Surrogate-model predictions for known or invented materials (not calculations)

Q: What does ML-r²SCAN+U give for Nd6V3Cr4Sn2O24 (C2/m)?
A: The vibrational free energy at 50 K is 65.5 meV/atom.

Q: What does ML-r2SCAN meta-GGA give for Mg16Ga8Fe7Si (P2/m)?
A: The vibrational free energy at 50 K is 34.9 meV/atom.

Task: estimate the ML-r²SCAN+U result for FeSnWO6 (P42nm).
Answer: vibrational free energy at 50 K 69.4 meV/atom

Q: What does ML-r²SCAN+rVV10 give for CuBiS₂ (Pnma)?
A: The vibrational free energy at 50 K is 29.9 meV/atom.

Q: What does ML-r²SCAN+U give for spinel Sc₂ZnO₄?
A: The vibrational free energy at 50 K is 66.2 meV/atom.

Task: estimate the ML-r²SCAN+U result for CrAlO₃ (Pnma).
Answer: vibrational free energy at 50 K 85.3 meV/atom

Q: What does ML-r²SCAN+rVV10 give for BaSi₇Hg₁₄Te₂₉ (I4̄)?
A: The vibrational free energy at 50 K is 19.1 meV/atom.

Q: What does ML-r2SCAN meta-GGA give for ScTaC₂ (P4/mmm)?
A: The vibrational free energy at 50 K is 72.9 meV/atom.

Task: estimate the ML-r2SCAN meta-GGA result for SnThO₄ (I4̄m2).
Answer: vibrational free energy at 50 K 61.5 meV/atom

Q: What does ML-r²SCAN+rVV10 give for Ca₃Cl₈ (P2₁/c)?
A: The vibrational free energy at 50 K is 29.8 meV/atom.

Q: What does ML-r²SCAN+rVV10 give for Ca3BiPd (Pmmn)?
A: The vibrational free energy at 50 K is 20.9 meV/atom.

Task: estimate the ML-r2SCAN meta-GGA result for Zr₃S₂ (Aem2).
Answer: vibrational free energy at 50 K 39.8 meV/atom